Estimates for ideal, clean interfaces

V2AlC(0001) deposited on Ca2AsI(0001) by ML-predicted r²SCAN+rVV10 (remark: this method failed a lab check: work of separation) => work of separation 0.94 J m-2
Be(0001) deposited on SiTe2(10-10) by ML-predicted r²SCAN+rVV10 => work of separation 0.75 J m-2